Output of a DFT surrogate for real and hypothetical materials (not first-principles results)

We ran ML-DFT-r2SCAN on Zr6Ni5Sn4Pt2 (P-62m, hexagonal) and found that its resistivity times mean free path along worst axis is 123 ×10⁻¹⁶ Ω m².
We ran ML-DFT-r2SCAN on Nb6AgC4 (Cmcm, orthorhombic) and found that its resistivity times mean free path along worst axis is 35.1 ×10⁻¹⁶ Ω m².
When La2Rh4AlSi3 (P-4m2, tetragonal) is calculated with ML-DFT-r2SCAN, the resistivity times mean free path along worst axis is 28.4 ×10⁻¹⁶ Ω m².
When LaZn2In (P6_3/mmc, hexagonal) is calculated with ML-DFT-r2SCAN, the resistivity times mean free path along worst axis is 39.3 ×10⁻¹⁶ Ω m².
We ran ML-r²SCAN+rVV10 on La4Sc2PtSe (P2/m, monoclinic) and found that its resistivity times mean free path along worst axis is 38.7 ×10⁻¹⁶ Ω m².
We ran ML-DFT-r2SCAN on ZnAu4Ge (C2/m, monoclinic) and found that its resistivity times mean free path along worst axis is 14.5 ×10⁻¹⁶ Ω m².
When Ca2TiTaN4 (Cmcm, orthorhombic) is calculated with ML-DFT-r2SCAN, the resistivity times mean free path along worst axis is 52 ×10⁻¹⁶ Ω m².
We ran ML-DFT-r2SCAN on Ti4VSn3 (I4/mcm, tetragonal) and found that its resistivity times mean free path along worst axis is 42.2 ×10⁻¹⁶ Ω m².
We ran ML-DFT-r2SCAN on Ba2IrCu3Ga4 (P-4m2, tetragonal) and found that its resistivity times mean free path along worst axis is 43.5 ×10⁻¹⁶ Ω m².
We ran ML-DFT-r2SCAN on Sc2Pt2BaPd3 (Cm) and found that its resistivity times mean free path along worst axis is 33.5 ×10⁻¹⁶ Ω m².
We ran ML-DFT-r2SCAN on GdTi2P2 (I4/mmm, tetragonal) and found that its resistivity times mean free path along worst axis is 37.7 ×10⁻¹⁶ Ω m².
When SrMgGa3 (I4mm, tetragonal) is calculated with ML-DFT-r2SCAN, the resistivity times mean free path along worst axis is 43.2 ×10⁻¹⁶ Ω m².